Estimated by a model fitted to DFT

a face-centered cubic Pt(110)/cubic InP(110) junction was studied in estimated r2SCAN+rVV10 (remark: this method failed a lab check: work of separation), where its work of separation per unit area equals 3.25 J m⁻². R-3m KLaTe2(11-20) on I4/mmm Tb2O2Te(103) was studied in estimated r2SCAN+rVV10, where its work of separation per unit area equals 0.61 J m⁻². Fd-3m LaPt2(110) on Pm-3m Ba3SnO(110) was studied in estimated r2SCAN+rVV10, where its work of separation per unit area equals 1.8 J m⁻². a CuAu-type NbIr(100)/α-Ti2Se(100) junction was studied in estimated r2SCAN+rVV10, where its work of separation per unit area equals 4.33 J m⁻². Within estimated r2SCAN+rVV10, P63/mcm Sc5Si3(10-10) on P213 PtAl(110) is found to have a work of separation per unit area of 3.25 J m⁻². Pm-3m TiTc(100) on Fm-3m ThN(100) was studied in estimated r2SCAN+rVV10, where its work of separation per unit area equals 3.04 J m⁻². Within estimated r2SCAN+rVV10, a CsCl-type TiRe(100)/rhombohedral perovskite LaCuO3(11-20) junction is found to have a work of separation per unit area of 5.71 J m⁻². an orthorhombic Nb2B3(010)/tetragonal Ta3B2(100) junction was studied in estimated r2SCAN+rVV10, where its work of separation per unit area equals 5.41 J m⁻². Within estimated r2SCAN+rVV10, Fm-3m Li2S(110) on Fm-3m Ba2MgWO6(100) is found to have a work of separation per unit area of 0.85 J m⁻². P63/mmc MnAs(10-10) on Fm-3m CeO2(110) was studied in estimated r2SCAN+rVV10 (remark: this method failed a lab check: work of separation), where its work of separation per unit area equals 1.4 J m⁻². a cubic LaMg2(100)/B1 KF(100) junction was studied in estimated r2SCAN+rVV10 (remark: this method failed a lab check: work of separation), where its work of separation per unit area equals 0.5 J m⁻². Pm-3m TiIr3(110) on P42/mnm SnO2(100) was studied in estimated r2SCAN+rVV10 (remark: this method failed a lab check: work of separation), where its work of separation per unit area equals 2.62 J m⁻². Within estimated r2SCAN+rVV10, a face-centered cubic Ag(111)/orthorhombic Cs2P3(111) junction (remark: this method failed a lab check: work of separation) is found to have a work of separation per unit area of 0.52 J m⁻². P213 FeSi(100) on P-4m2 CdZnTe2(100) [zincblende (110)] was studied in estimated r2SCAN+rVV10, where its work of separation per unit area equals 1.23 J m⁻². a monoclinic GeS2(001)/orthorhombic CaCl2(100) junction was studied in estimated r2SCAN+rVV10, where its work of separation per unit area equals 0.15 J m⁻². Within estimated r2SCAN+rVV10, Y(0001) on a C-terminated ζ-Fe2N-type W2C(110) substrate (remark: this method has passed no lab check, and failed one on pairs that react) is found to have an interface separation energy of 3.89 J m⁻². Fm-3m Ca(111) on P63/m Nb3Se4(10-10) was studied in estimated r2SCAN+rVV10, where its work of separation per unit area equals 1.55 J m⁻². Pnma HfSi(001) on R-3m Bi(0001) was studied in estimated r2SCAN+rVV10, where its work of separation per unit area equals 0.96 J m⁻². Within estimated r2SCAN+rVV10, a cubic AuZn(100)/tetragonal AgGaSe2(101) junction (remark: this method failed a lab check: work of separation) is found to have a work of separation per unit area of 1.34 J m⁻². a cubic Fe(100)/orthorhombic HfTe5(010) junction was studied in estimated r2SCAN+rVV10, where its work of separation per unit area equals 1.31 J m⁻². a hexagonal Nb2GaC(0001)/tetragonal SmSF(001) junction was studied in estimated r2SCAN+rVV10 (remark: this method failed a lab check: work of separation), where its work of separation per unit area equals 2.68 J m⁻². a cubic Ba3SnO(100)/hexagonal TaB2(0001) junction was studied in estimated r2SCAN+rVV10, where its work of separation per unit area equals 2.36 J m⁻². a bcc Cr(110)/chalcopyrite-type CuPN2(110) junction was studied in estimated r2SCAN+rVV10 (remark: this method failed a lab check: work of separation), where its work of separation per unit area equals 3.62 J m⁻². a tetragonal Nb3B2(110)/cubic CaO(100) junction was studied in estimated r2SCAN+rVV10 (remark: this method failed a lab check: work of separation), where its work of separation per unit area equals 1.37 J m⁻². an orthorhombic Ni2Si(101)/face-centered cubic Ni(111) junction was studied in estimated r2SCAN+rVV10, where its work of separation per unit area equals 4.36 J m⁻². Within estimated r2SCAN+rVV10, a Chevrel-phase Mo3Te4(01-12)/orthorhombic LiB3O5(100) junction (remark: this method failed a lab check: work of separation) is found to have a work of separation per unit area of 0.52 J m⁻². Within estimated r2SCAN+rVV10, a hexagonal Ta2GaC(0001)/rhombohedral MgB9N(10-11) junction (remark: this method failed a lab check: work of separation) is found to have a work of separation per unit area of 4.38 J m⁻². Within estimated r2SCAN+rVV10, an orthorhombic V2C(111)/trigonal Ni2In3(10-10) junction is found to have a work of separation per unit area of 3.18 J m⁻². an orthorhombic TiSi(210)/cubic C(100) junction was studied in estimated r2SCAN+rVV10 (remark: this method failed a lab check: work of separation), where its work of separation per unit area equals 2.98 J m⁻². Within estimated r2SCAN+rVV10, an A15 Nb3Au(111)/trigonal MgI2(0001) junction (remark: this method failed a lab check: work of separation) is found to have a work of separation per unit area of 0.67 J m⁻². a tetragonal Mo5Ge3(110)/orthorhombic Ni2Si(100) junction was studied in estimated r2SCAN+rVV10, where its work of separation per unit area equals 3.98 J m⁻². CoAl(110) on NaF(110) (rock salt structure) was studied in estimated r2SCAN+rVV10 (remark: this method failed a lab check: a work of adhesion's change between two substrates), where its interface separation energy equals 0.6 J m⁻².